The numbers that follow are not calculations or measurements: all are machine-learned estimates of what the specified method would give. Some random noise has been added.

Result for Cu at an interstitial site in the interfacial region of BaGe (relaxed from COD 2311050)/Si(111) (remark: an idealized interface), ML-r2SCAN level, dopant segregation energy: -1.40 eV.
If you need the minimum segregation energy (interface minus semiconductor interior, at the most favourable site) for S occupying one Ge site at the interface that Ge(110) forms with Lu3Si5 (AlB2 type with ordered vacancies) (remark: an idealized interface), ML-r2SCAN gives about -2.03 eV.
The ML-r2SCAN data give the interfacial segregation energy (energy at the preferred interface site, taking the semiconductor interior as zero) for substitutional Ge on the Si site at the boundary between Si(001) and a film of ScZn (remark: an idealized interface) as about 0.0 eV.
For the segregation energy per dopant atom for the amorphous Y0.8Al0.2O1.5/Si(001) interface with one S atom in an interstitial position (remark: an idealized interface; a learned potential made the glass), the ML-r2SCAN value is -3.1 eV.
What does ML-r2SCAN give for the interfacial segregation energy (energy at the preferred interface site, taking the semiconductor interior as zero) of the Zr interstitial at the interface between BeAu and Si(001) (remark: an idealized interface)? -2.67 eV.
The table lists the ML-r2SCAN interface segregation energy (referenced to the dopant inside the semiconductor, negative if the best interface site attracts it) for the NiSi2/Si(110) heterointerface hosting S on the Si sublattice (remark: an idealized interface) as -1.4 eV.
With the ML-r2SCAN functional, the bulk-to-interface segregation energy for Au at an interstitial site at an interface site in the Ca5Ge3 (relaxed from COD 1525750)/SiGe(110) stack (remark: an idealized interface) works out to -3.0 eV.
For the best-site segregation energy of In at a site normally held by Si at the interface between Pd5B2 and Si(111) (remark: an idealized interface), ML-r2SCAN yields about -1.6 eV.
Property: segregation energy per dopant atom; system: the Na interstitial at the interface of Pt3Sn on Si(001) (remark: an idealized interface); ML-r2SCAN value: -2.79 eV.
The segregation energy (negative when the best interface site is more stable than a site inside the semiconductor) that ML-r2SCAN assigns to one Pd atom in an interstitial position at the interface between ZrSi2 and Si(110) (remark: an idealized interface) is about -2.0 eV.
Method: ML-r2SCAN; property: dopant segregation energy (positive if the dopant prefers the semiconductor interior to every interface site); structure: an extra Ti atom between lattice sites at an interface site in the YGe/Si(110) stack (remark: an idealized interface); value: -1.75 eV.
